Machine-learned estimates follow: all values approximate what the named method would give, and none is a calculation or measurement. Some random noise has been added.

As for the Re(0001)-on-zircon-type YVO4(100) interface carrying 1.3e15 atoms/cm² of F (remark: this method failed a lab check: a work of adhesion's change between two substrates), the relaxed separation energy per unit area with ML-r2SCAN+rVV10 comes out at 0.4 J/m².
The complex binding energy (neutral defects, positive means attraction) for Ag at an interstitial site paired with P on the O site ($\mathrm{Ag_{i}}$–$\mathrm{P_{O}}$) in monoclinic zirconium(IV) oxide (P2$_1$/c), according to ML-HSE06, is 3.5 eV.
The entry for the Mo interstitial held at a complex of one vacancy and two N on adjoining lattice sites in diamond-cubic Ge (Fd-3m) records the ML-HSE06 sequential binding energy (energy with which the preformed neutral cluster holds one further neutral interstitial) as about 3.9 eV.
Within ML-HSE06, the total complex binding energy (summed formation energies of the neutral constituents minus that of the neutral cluster) for a vacancy decorated with four Zn on adjacent substitutional sites in germanium comes to 4.0 eV.
Q: What is the ML-r2SCAN segregation energy per atom (most stable interface position minus a position inside the semiconductor) for interstitial Mn at the junction of ZrGe (FeB type) and Si(111) (remark: an idealized interface)? A: -2.4 eV.
Note on the Ti_Sc–Ti_Sc center in cubic scandium oxide: complex binding energy (positive means attraction) for neutral defects with ML-HSE06 is 0.8 eV.
Here the interstitial trapping energy (energy before capture minus energy after, neutral charge states throughout) for a vacancy whose nearest neighbours include four Te in silicon (Si) with an extra Al atom between lattice sites attached is given by ML-HSE06 as -0.2 eV.
For a film of Sn(100) on spinel-type ZnAl2O4(001) with 1/4 ML of N at the interface (remark: not checked against measurements), we find the ML-r2SCAN relaxed work of separation to be 0.37 J/m².
This section concerns the vacancy-dopant cluster SiC2V in diamond-cubic Ge (Fd-3m), whose cluster binding energy (isolated neutral vacancy and dopants minus the neutral cluster) in ML-HSE06 is 0.2 eV.
For reference, the ML-r2SCAN segregation energy for the Na_i defect at the Li/SiGe(110) interface (remark: an idealized interface) is -0.8 eV.
Next is the Ga(010)/Sr-ended cubic perovskite-type SrVO3(001) junction incorporating 8.2 atoms of S per square nanometre (remark: this method has passed no lab check, and failed one on pairs that react), where ML-r2SCAN+rVV10 puts the relaxed work of separation (cost per unit area of detaching the film, with the impurity on the more favourable face) at 1.1 J/m².
Note that the ML-r2SCAN interface segregation energy (lowest-energy interface site minus semiconductor bulk site) for an extra Ta atom between lattice sites located at the Si(001)/amorphous Sc0.9Al0.1O1.5 boundary (remark: an idealized interface; a learned potential made the glass) is -0.1 eV.
The entry for ZrO2(111) (baddeleyite type) coated with AgMg(110), with 10.8 Cl atoms per square nanometre at the boundary (remark: not checked against measurements) records the ML-r2SCAN relaxed work of separation (impurity left on the energetically preferred surface) as about 0.4 J/m².
Going by ML-r2SCAN, the segregation energy (best interface site versus semiconductor bulk, negative values favour pile-up) for an interface between NbGa3 and SiGe(001) containing interstitial Ta (remark: an idealized interface) should be -2.7 eV.
